Surrogate-model predictions

According to ML-estimated HSE06, Cl on O's site next to Lu on Zr's site in monoclinic ZrO2 (P21/c) (remark: shallow levels aren't counted) has an ε(4+/2+) − Ev of 0.33 eV.

According to estimated HSE06, the complex formed by substitutional nickel on the lanthanum site and substitutional selenium on the oxygen site (Ni_La–Se_O) in rhombohedral perovskite LAO (remark: shallow levels aren't counted) has an ε(+/-) − Ev of 1.63 eV.

According to surrogate HSE06, the complex formed by substitutional phosphorus on the titanium site and an interstitial copper atom (P_Ti–Cu_i) in rutile (titanium dioxide) (remark: shallow levels aren't counted) has an ε(2+/0) − Ev of 2.95 eV.

At the ML-HSE06 level, the complex formed by substitutional beryllium on the carbon site and substitutional copper on the silicon site (Be_C–Cu_Si) in 4H-silicon carbide shows an E_bind for (Be_C–Cu_Si)[3-] from Be_C[-] + Cu_Si[2-] (positive if bound) of 0.12 eV.

According to ML-estimated HSE06, the complex formed by substitutional germanium on the silicon site and substitutional phosphorus on the silicon site (Ge_Si–P_Si) in beta-silicon nitride has an E_bind for neutral defects (positive if bound) of 0.17 eV.

According to estimated HSE06, the complex formed by substitutional beryllium on the aluminum site and an interstitial sodium atom (Be_Al–Na_i) in wurtzite aluminum nitride (#186) (remark: shallow levels aren't counted) has an ε(+/0) − Ev of 0.38 eV.

According to ML-estimated HSE06, Br_i migration in α-quartz silica (-1 charge state) has a migration barrier of 0.22 eV.

According to surrogate r2SCAN, Cl_i migration in zircon-type hafnium silicate (+3 charge state) has a migration barrier of 1.24 eV.